Machine-learning estimates, not calculations

According to surrogate r2SCAN+rVV10, SrSnO₃ (010) deposited on Cs₂TeBr₆ (100) has a work of separation of 0.28 J/m².